Q: What does ML-r²SCAN+rVV10 with HSE06 band edges give for phosphorene monolayer in contact with Sn(100) (remark: this method failed a lab check)?
A: The Ec − EF at the interface is 0.45 eV.

Task: estimate the ML-r²SCAN+rVV10 result for a (010)-oriented surface of monoclinic NiCoAs₆ [C2/m].
Answer: E_vac − EF 4.98 eV

Task: estimate the ML-r²SCAN result for tetragonal Al₂Ru₃Mo [P4/mmm].
Answer: Drude plasma frequency 5.37 eV

Task: estimate the ML-r²SCAN result for Cs9Ac3La4Y2Se18 [C2/c].
Answer: clamped-ion permittivity ε∞ computed with the r2SCAN functional 4.82